Estimated by a model fitted to DFT

ML-HSE06 run on HfO2 [Pca21], first-neighbour pair formed by a single Te atom replacing O and Sn at a site normally held by Hf (remark: shallow levels aren't counted) finished: thermodynamic charge transition level (+6/+4) from the valence band = 0.74 eV